Read every value below as a machine-learned estimate of what the stated method would give, not as a calculation or measurement. Some random noise has been added.

What does ML-estimated DFT-r2SCAN give for the minimum segregation energy (interface minus semiconductor interior, at the most favourable site) of Ga substituting for Ge placed at the Sc-on-Ge(111) interface (remark: an idealized interface)? -0.8 eV.
The ML-estimated DFT-HSE06 prediction for the binding energy of the complex (> 0 is attractive) for neutral defects of a complex of interstitial cobalt and an yttrium dopant on a tin site in α-SnO (P4/nmm, #129) is about -0.09 eV.
When the molybdenum-tungsten pair (Mo_i–W_Ge) in germanium (Ge) is treated with ML-estimated DFT-HSE06, the binding energy (positive if they attract) (between neutral defects) is 2.3 eV.
Q: What is the ML-estimated DFT-HSE06 binding energy (positive if they attract) (between neutral defects) for a vacancy of Si next to Pt on Si's site in 4H-SiC (P63mc)? A: about 1.5 eV.
Question: For Se on a host lattice site at the interface between Zr5Ge3 (Mn5Si3 type) and Si(100) (remark: an idealized interface), what is the interfacial segregation energy (energy at the preferred interface site, taking the semiconductor interior as zero) in ML-estimated DFT-r2SCAN? Answer: about -3.61 eV.
Using ML-estimated DFT-r2SCAN, we find that the segregation energy (minimum dopant energy over interface sites minus its energy within the semiconductor) for Nb at an interstitial site at the plane of contact between a-ZrO1.71N0.19 and SiGe3(001) (remark: an idealized interface; a learned potential made the glass) is about -3.8 eV.
According to ML-estimated DFT-HSE06, the binding energy (positive if they attract) (between neutral defects) for interstitial F next to interstitial Hf in anatase TiO2 (I41/amd) equals 4.0 eV.
